# Values estimated by a neural network

- C<sub>10</sub>H<sub>7</sub>ClN<sub>2</sub>O<sub>2</sub> (P-1): ML-r2SCAN+rVV10 predicted band gap 2.46 eV
- GaP0.125Sb0.875/In0.625Al0.375As on InP(110): ML-HSE06+SOC (remark: this method failed a lab check) hole barrier from the first layer into the second 0.89 eV
- Pt (platinum), single palladium impurity atom: ML-r²SCAN heat of solution from its element -0.21 eV
- NbNS (0001) (R-3m): ML-r²SCAN ionization energy 6.68 eV
- Re (Im-3m), dilute Sn solute: ML-r²SCAN heat of solution from its element 1.06 eV
- AlGaSb<sub>2</sub>(001)–niobium carbide interface: ML-r2SCAN with HSE06 band edges (remark: this method failed a lab check) electron barrier 0.42 eV
- Cd0.75Mg0.25Te/Hg0.25Zn0.0625Cd0.6875Te on Hg0.3125Cd0.6875Te(001): ML-HSE06+SOC (remark: this method failed a lab check) hole barrier from the first layer into the second -0.30 eV
- CuInZrS₃ (No. 62), substitutional Sm impurity at the In site: ML-HSE06 (remark: further charges may be stable; 4f levels left out) transition level above valence band (0/-1) 1.29 eV
- La<sub>3</sub>AsSe<sub>3</sub> (I4<sub>1</sub>32): ML-r²SCAN bulk modulus 45.4 GPa
- amorphous Ge24Ga9Se67: ML-r2SCAN+D3 (remark: a learned potential made the glass) formation energy -0.25 eV/atom
- SrCa<sub>2</sub>Mg<sub>2</sub>CdHgO<sub>7</sub> (P2<sub>1</sub>): ML-r2SCAN+rVV10 predicted band gap 1.92 eV
- amorphous SiO<sub>2</sub>/HfO<sub>2</sub> with a mixed-oxide dipole layer (75% Ga, 25% Ce): ML-r²SCAN (remark: a learned potential made the glass; this method failed a lab check; the HfO2 is largely crystalline) threshold shift -0.109 V